A fitted model's guesses for known or invented materials (not first-principles results):

When Ir2TaZrLa in I-4m2 is calculated with ML-r2SCAN, the resistivity at 300 K is 29.2 μΩ cm.
We ran ML-r2SCAN on Sn4Y5 in Cmce and found that its resistivity at 300 K is 64 μΩ cm.
We ran ML-PBEsol on Ni3Ti2Zr10B4C4 in Cm and found that its resistivity at 300 K is 86 μΩ cm.
We ran ML-PBEsol on Rb3Cd7 in Cmmm and found that its resistivity at 300 K is 66 μΩ cm.
When Fe13Pb2 in P-1 is calculated with ML-r2SCAN, the resistivity at 300 K is 29.9 μΩ cm.
We ran ML-r2SCAN on Sn3Th5N in P63/mcm and found that its resistivity at 300 K is 90 μΩ cm.
When Zr2BeC in R-3m is calculated with ML-r2SCAN, the resistivity at 300 K is 41.9 μΩ cm.
When AuSc5Sb2 in Pbam is calculated with ML-PBEsol, the resistivity at 300 K is 96 μΩ cm.
We ran ML-r2SCAN on ordered SrZrSi0.75Ge2.25 in Cm and found that its resistivity at 300 K is 62 μΩ cm.
When Pb3Hg in Pm-3m is calculated with ML-r2SCAN, the resistivity at 300 K is 31.7 μΩ cm.
We ran ML-r2SCAN on SrY5Te4 in I4/m and found that its resistivity at 300 K is 72 μΩ cm.
We ran ML-r2SCAN on NiV2B2 in P4/mbm and found that its resistivity at 300 K is 33.6 μΩ cm.
We ran ML-PBEsol + SOC on In3Pt2NiSc3 in P-62m and found that its resistivity at 300 K is 44.2 μΩ cm.
We ran ML-r2SCAN on CuFe2O4 in I4/mmm and found that its resistivity at 300 K is 33.2 μΩ cm.
When AuY3O in Pm-3m is calculated with ML-r2SCAN, the resistivity at 300 K is 47 μΩ cm.
We ran ML-r2SCAN on Tb2TlNi6Al8Si in Cmmm and found that its resistivity at 300 K is 13.7 μΩ cm.